crystal, functional, remark, conduction band discontinuity (barrier for electrons) [eV]
4H-SiC channel with an a-Sr0.6Si0.4O1.4 dielectric, ML-r2SCAN with hybrid band edges, a learned potential made the glass; this method failed a lab check, 1.0
amorphous La0.8Y0.2O1.29N0.14 on 4H-SiC, ML-r2SCAN with hybrid band edges, a learned potential made the glass; this method failed a lab check, 0.0
3C-SiC channel with an a-Nd0.7Ca0.3O1.35 dielectric, ML-r2SCAN with hybrid band edges, a learned potential made the glass; this method failed a lab check; 4f levels left out, 2.5
SiGe3 channel with an a-La0.7Si0.3O1.65 dielectric, ML-r2SCAN with hybrid band edges, a learned potential made the glass; this method failed a lab check, 3.0
Si channel with an a-Hf0.8Si0.2O1.2 dielectric, ML-r2SCAN with hybrid band edges, a learned potential made the glass; this method failed a lab check, 1.6
WSe2 monolayer channel with an a-Al0.6Si0.4O1.7 dielectric, ML-r2SCAN with hybrid band edges, a learned potential made the glass; this method failed a lab check, 1.6
Ge channel with an a-Zr0.8Ti0.2O2 dielectric, ML-r2SCAN with hybrid band edges, a learned potential made the glass; this method failed a lab check, 1.8
4H-SiC channel with an a-Nb0.8Ru0.2O2.06N0.23 dielectric, ML-r2SCAN with hybrid band edges, a learned potential made the glass; this method failed a lab check, -0.4